Estimates for ideal, clean interfaces

hexagonal MoP (10-10) with a tetragonal CuAu (101) overlayer by estimated r²SCAN+rVV10 → work of separation 2.4 J/m²
Pnma Ba3GeO(010) on Fm-3m RbI(100) by estimated r²SCAN+rVV10 → work of separation 0.5 J/m²
tetragonal Cu2ZnSiTe4 (001) with a monoclinic HfTe3 (001) overlayer by estimated r²SCAN+rVV10 (remark: this method failed a lab check: work of separation) → work of separation 0.4 J/m²
Na (110)/CrB-structured YSi (111) stack by estimated r²SCAN+rVV10 (remark: this method has passed no lab check, and failed one on pairs that react) → work of separation 0.8 J/m²
Rh(111) on NiSi2(111) (fluorite structure) by estimated r²SCAN+rVV10 (remark: this method has passed no lab check, and failed one on pairs that react) → work of separation 4.3 J/m²
cubic AgCl (100) with an orthorhombic Bi2GeO5 (100) overlayer by estimated r²SCAN+rVV10 → work of separation 0.7 J/m²
cubic SrTiO3 (100) with an orthorhombic RuAs2 (101) overlayer by estimated r²SCAN+rVV10 → work of separation 1 J/m²
Pnma YCuS2(100) on Pnma SrZrO3(010) by estimated r²SCAN+rVV10 → work of separation 1.2 J/m²
orthorhombic Cu2ZnSiS4 (110) with an orthorhombic NiSi (111) overlayer by estimated r²SCAN+rVV10 (remark: this method failed a lab check: work of separation) → work of separation 1.1 J/m²
P63/mmc ScTe(10-10) on R-3m Cs2O(0001) by estimated r²SCAN+rVV10 (remark: this method failed a lab check: work of separation) → work of separation 0.3 J/m²
orthorhombic CaNb2O4 (010) with a hexagonal ZrTe (10-11) overlayer by estimated r²SCAN+rVV10 (remark: this method failed a lab check: work of separation) → work of separation 0.9 J/m²
Fd-3m Ti2C(100) on P63/mmc Tb(0001) by estimated r²SCAN+rVV10 → work of separation 2.6 J/m²